Surrogate-model predictions

According to ML-estimated HSE06, a nearest-neighbor pair of a Cu_i interstitial and an Al atom occupying a Ga site in β-Ga2O3 (remark: shallow levels aren't counted) has a location of ε(+2/+1) above the valence band edge of 1.92 eV. At the estimated HSE06 level, substitutional C on the Sn site next to a vacancy on the Sn sublattice in rutile SnO2 in P42/mnm (remark: shallow levels aren't counted) shows a -3/-4 level, VBM-referenced of 2.63 eV. According to estimated HSE06, one Co atom in an interstitial position adjacent to Y substituting for La in hexagonal La2O3 in P-3m1 (remark: shallow levels aren't counted) has a position of the +3/+2 level above the VBM of 1.52 eV. According to ML-predicted HSE06, Fe on the Al site paired with an extra, interstitial O atom in α-Al2O3 (remark: shallow levels aren't counted) has a location of ε(-3/-4) above the valence band edge of 8.03 eV. At the ML-predicted HSE06 hybrid DFT level, Mg on Ga's site next to interstitial vanadium (V, which isn't a vacancy) in wurtzite GaN in P63mc (remark: shallow levels aren't counted) shows a transition level above valence band (+2/+1) of 1.81 eV. At the ML-estimated HSE06 level, a complex of an Au_C substitution and Mo replacing a Si atom in 4H-SiC in P63mc (remark: shallow levels aren't counted) shows a ε(+1/0) − E_V of 1.17 eV. According to ML-predicted HSE06, the Fe_Hf-Mn_i complex in monoclinic HfO2 (remark: shallow levels aren't counted) has a ε(+4/+3) above the valence band maximum of 0.58 eV. At the ML-estimated HSE06 level, the nearest-neighbour configuration of substitutional Cu on the W site and the F_i defect in 2H-WS2 (remark: shallow levels aren't counted) shows a -2/-3 charge-state transition energy above the VBM of 1.3 eV.